## CaPtZn2 (Cmcm)
ML-DFT (r2SCAN) results
modulus of elasticity: 62 GPa